Estimated by a model fitted to DFT

{"compound": "cubic indium(III) phosphide", "space_group": "F-43m", "system": "interstitial vanadium diffusion, zinc-blende, q=+1", "method": "estimated r²SCAN", "migration barrier [eV]": 1.01}
{"compound": "La2O3", "system": "Re_La-V_La pair [-3], hexagonal", "method": "ML-r2SCAN", "hopping barrier for long-range diffusion [eV]": 2.05}
{"compound": "Si", "space_group": "Fd-3m", "system": "-2 state of C in interstitial configuration, diamond-cubic", "method": "ML-predicted r2SCAN", "migration enthalpy [eV]": 0.67}
{"compound": "monoclinic HfO2", "system": "Fe(i)^+3", "method": "ML-estimated r2SCAN", "diffusion barrier [eV]": 3.34}
{"compound": "SnO2", "system": "C interstitial carrying total charge 0, rutile", "method": "ML-predicted r2SCAN", "migration barrier [eV]": 1.65}
{"compound": "Cu2O", "space_group": "Pn-3m", "system": "F on interstitial sites carrying total charge +1, cuprite", "method": "surrogate r2SCAN", "migration barrier [eV]": 0.97}
{"compound": "MgO", "system": "+4 state of interstitial Ge atoms, rock-salt", "method": "surrogate r2SCAN", "migration barrier [eV]": 2.37}
{"compound": "4H-SiC", "system": "F(Si) diffusing via V(Si), q = +1", "method": "surrogate HSE06", "migration energy [eV]": 6.26}
{"compound": "GaP", "space_group": "F-43m", "system": "Ta(i) in charge state 0, zinc-blende", "method": "surrogate r2SCAN", "rate-limiting migration barrier [eV]": 1.57}
{"compound": "ZrO2", "space_group": "P21/c", "system": "+3 state of the Al interstitial, monoclinic", "method": "ML-predicted r2SCAN", "kinetic barrier to long-range diffusion [eV]": 2.24}
{"compound": "CdTe", "system": "0 state of Ar on interstitial sites, zinc-blende", "method": "ML-predicted r2SCAN", "rate-limiting migration barrier [eV]": 0.77}
{"compound": "TiC", "space_group": "Fm-3m", "system": "Mg on the Ti site paired with a Ti vacancy, rock-salt", "method": "ML-predicted r2SCAN", "energy barrier for diffusion (excluding formation) [eV]": 5.06}
{"compound": "α-quartz SiO2", "system": "interstitially diffusing Cu in charge state 0", "method": "ML-r2SCAN", "diffusion barrier [eV]": 0.14}
{"compound": "MoS2", "system": "+3 state of the Ga interstitial, bulk 2H", "method": "ML-r2SCAN", "rate-limiting migration barrier [eV]": 1.12}
{"compound": "wurtzite ZnO", "system": "Ti_int with charge +4", "method": "estimated r2SCAN", "migration barrier [eV]": 1.44}
{"compound": "wurtzite AlN", "system": "Te on N moving with a neighbouring V_N in the -2 charge state", "method": "ML-estimated r2SCAN", "migration barrier [eV]": 5.04}
{"compound": "NiSi2", "space_group": "Fm-3m", "system": "Ru migration by the vacancy mechanism, fluorite-type, on Si's site, paired with a vacancy of Si", "method": "ML-predicted r2SCAN", "energy barrier for diffusion (excluding formation) [eV]": 2.17}
{"compound": "ZrSiO4", "space_group": "I41/amd", "system": "Pd in interstitial configuration with charge +2, zircon-type", "method": "ML-r2SCAN", "long-range migration barrier [eV]": 0.82}
{"compound": "In2O3", "space_group": "Ia-3", "system": "interstitial C diffusion, bixbyite, charge +4", "method": "ML-predicted HSE06", "long-range migration barrier [eV]": 1.81}
{"compound": "ZrN", "space_group": "Fm-3m", "system": "substitutional Te on the N sublattice diffusing with a N vacancy, rock-salt", "method": "ML-estimated r2SCAN", "activation energy for migration [eV]": 4.5}
{"compound": "zinc-blende ZnTe", "system": "interstitial Au, q = +1", "method": "surrogate r2SCAN", "migration barrier [eV]": 0.38}
{"compound": "bulk 2H-WS2", "system": "Br(i)(-1)", "method": "ML-r2SCAN", "activation energy for migration [eV]": 1}
{"compound": "CaF2", "space_group": "Fm-3m", "system": "Sb migration by the interstitial mechanism, fluorite-type, charge -1", "method": "surrogate r2SCAN", "migration barrier [eV]": 0.73}
{"compound": "GeO2", "space_group": "P3121", "system": "Ga on interstitial sites in the -1 charge state, α-quartz", "method": "ML-r2SCAN", "migration barrier [eV]": 1.16}